# Machine-learning estimates for possibly hypothetical materials (not simulated directly)

When C10H4F4O2 (space group #2) is calculated with ML-r2SCAN+rVV10, the effective mass of electrons is 4.4 m_e.

We ran ML-HSE on barium cuprate (space group #123) and found that its effective mass of electrons is 0.64 m_e.

We ran ML-r²SCAN on lithium zinc indium sulfide (LiZnInS3) (space group #160) and found that its effective mass of electrons is 0.28 m_e.

We ran ML-r2SCAN+U+rVV10 on MnBC5O5F2 (space group #43) and found that its effective mass of electrons is 7.1 m_e.

When manganese vanadium oxide (Mn5VO12) (space group #12) is calculated with ML-r2SCAN+U+rVV10, the effective mass of electrons is 2.63 m_e.

We ran ML-r2SCAN+rVV10 on Sm3TaO4Br6 (space group P63/m) and found that its effective mass of electrons is 3.2 m_e.

We ran ML-r2SCAN+rVV10 on H21C4N5O18 (space group #2) and found that its effective mass of electrons is 19.3 m_e.

We ran ML-r2SCAN+U on Sr3Ca3Cu5AgF23 (space group #15) and found that its effective mass of electrons is 29 m_e.

We ran ML-r²SCAN on mercury iridium fluoride (Hg2IrF8) (space group #12) and found that its effective mass of electrons is 16.0 m_e.

We ran ML-r2SCAN+rVV10 on KSr7As3Te3 (space group #146) and found that its effective mass of electrons is 0.48 m_e.

When Ba2TiSe5 (space group P21/c) is calculated with ML-r2SCAN+rVV10, the effective mass of electrons is 2.9 m_e.

When barium zinc oxide (Ba7Zn3O10) (space group #59) is calculated with ML-r2SCAN, without spin-orbit coupling, over all directions, the effective mass of electrons is 0.56 m_e.